Values estimated by a neural network for materials that may not exist (not calculations)

| Crystal | Symmetry | Method | Width of the hyperbolic frequency range [eV] |
|---|---|---|---|
| Sr4Ir3Cu | Pmm2 | ML-r2SCAN meta-GGA | 0.000 |
| CaCrPd$_{7}$Au$_{9}$ | Pm | ML-r2SCAN meta-GGA | 0.000 |
| Nd4Al3SnPt4 | P1 | ML-r2SCAN meta-GGA | 0.000 |
| Sr$_{2}$Pt$_{4}$Au$_{3}$Ga | P-4m2 | ML-r2SCAN meta-GGA | 0.000 |
| Ba$_{2}$CuNi$_{6}$Si | P-3m1 | ML-r2SCAN meta-GGA | 0.000 |
| Mg2Pt3Ga4Si | P-4m2 | ML-r2SCAN meta-GGA | 0.000 |
| HfTaCu$_{2}$ | P4/mmm | ML-r2SCAN meta-GGA | 0.000 |
| Mn$_{3}$Ga$_{2}$Si$_{4}$ | Cmcm | ML-r2SCAN meta-GGA | 0.038 |